- Pb2CdS3 [P3m1]: ML-HSEsol total (electronic + ionic) dielectric constant 74
- VMoSe2Cl6O3F7 [Pm]: ML-r2SCAN+rVV10 predicted Eg 2.5 eV
- (110) orthorhombic lutetium rhodium tungsten oxide Lu₃RhW₂O₁₂ surface [Pbcn, No. 60]: ML-r²SCAN surface formation energy 1.2 J m⁻²
- monoclinic AlSbO₄ [P2₁/c, No. 14]: ML-r2SCAN+U and HSE06 ε∞ 3.6
- ScNi2Ru [P63/mmc], (0001) surface: ML-RPBE oxygen adsorption energy calculated with the RPBE functional -1.1 eV
- Fm-3m Au(111) on Fm-3m SrTe(100): ML-r2SCAN+rVV10 with HSE06 band edges (remark: this method failed a lab check) electron injection barrier 1.0 eV
- GaTaO4 [P2/c], interstitial H: an ML model of the study of a defect (r2SCAN, against HSE06's band edges) (remark: further charges may be stable) defect formation energy E_f (EF at midgap, most favorable chemical potentials) 0.2 eV
- monoclinic Lu₂WO₆(101)/InSe(0001) [P6₃/mmc] interface: ML-r2SCAN+rVV10 (remark: this method failed a lab check) separation work 0.3 J m⁻²
- rhombohedral Ga₇Te₁₀(011̄2)/tetragonal Cu₂ZnGeS₄(110) heterointerface, lattice match 2: ML-r2SCAN+rVV10 with HSE06 band edges valence band discontinuity ΔEv (positive if higher in Ga₇Te₁₀) 0.4 eV
- tetragonal BeGa₂SiN₄ [I4̄2m, No. 121]: ML-r²SCAN predicted Eg 3.8 eV
- Be3Mo6P2O19 [C2], temperature: 300: ML-r²SCAN isotope-pure κph at T = 300 K, averaged over directions (BTE, r2SCAN) 10 W/m·K
- tetragonal Sr₂TiO₄(001)/cubic C(100) heterointerface: ML-r2SCAN+rVV10 with HSE06 band edges valence band discontinuity ΔEv (positive if higher in Sr₂TiO₄) -1.2 eV